Learned estimates of DFT results for known or invented materials:

We ran ML-DD-r2SCANH with spin-orbit coupling on Zn2NBr (space group Pnma) and found that its predicted band gap is 3.73 eV.
When Rb2BaZn2S4 (space group C2/m) is calculated with ML-HSE06, the predicted band gap is 3.10 eV.
When BaSr2Ga6P6O21 (space group I-42d) is calculated with ML-HSE06, the predicted band gap is 5.08 eV.
We ran ML-HSE06 on Mn4Cd2AsO12 (space group R-3) and found that its predicted band gap is 2.74 eV.
We ran ML-HSE06 on V2MoO8 (space group Cmm2) and found that its predicted band gap is 2.04 eV.
We ran ML-HSE06 on OsFe2F8 (space group Cmmm) and found that its predicted band gap is 1.86 eV.
When NbHg7As16 (space group P1) is calculated with ML-HSE06, the predicted band gap is 0.00 eV.
We ran ML-HSE06 on Bi2SiAsTe6 (space group R-3) and found that its predicted band gap is 1.01 eV.